Surrogate-model predictions

{"formula": "film of YCu₅(0001) on FeNi(001)", "xc": "ML-r²SCAN+rVV10", "separation work [J/m²]": 3.26}
{"formula": "film of FeAl₃Si₂(100) on NdMg₂(100)", "xc": "ML-r²SCAN+rVV10", "separation work [J/m²]": 2.26}
{"formula": "film of PbF₂(111) on Nb₂O₅(111)", "xc": "ML-r²SCAN+rVV10", "separation work [J/m²]": 1.06}
{"formula": "film of TiN(001) on Nb-terminated NbB₂(0001)", "xc": "ML-r²SCAN+rVV10", "remark": "this method has passed no lab check, and failed one on pairs that react", "ideal work of separation (W_sep) [J/m²]": 3}
{"formula": "Fm-3m Co(100) on Cmcm Ta3N5(001)", "xc": "ML-r²SCAN+rVV10", "remark": "this method failed a lab check: work of separation", "separation work [J/m²]": 2.64}
{"formula": "film of BeSiN₂(100) on tetragonal HfO₂(101)", "xc": "ML-r²SCAN+rVV10", "separation work [J/m²]": 2.18}
{"formula": "P63/mmc Co(10-10) on P-3m1 Ta2C(01-11)", "xc": "ML-r²SCAN+rVV10", "separation work [J/m²]": 4.02}
{"formula": "P63/mmc ZrNi3(10-11) on Pm-3m YbHg(100)", "xc": "ML-r²SCAN+rVV10", "separation work [J/m²]": 3.09}
{"formula": "film of Nb(110) on RbDyS₂(112̄0)", "xc": "ML-r²SCAN+rVV10", "remark": "this method failed a lab check: work of separation", "separation work [J/m²]": 1.68}
{"formula": "film of Co₂B(110) on Ir₄Si₅(001)", "xc": "ML-r²SCAN+rVV10", "separation work [J/m²]": 5.06}
{"formula": "film of Ba₃Nb₂O₈(0001) on MgGeP₂(100)", "xc": "ML-r²SCAN+rVV10", "separation work [J/m²]": 0.31}
{"formula": "film of Ni₂B(101) on As(0001)", "xc": "ML-r²SCAN+rVV10", "separation work [J/m²]": 1.88}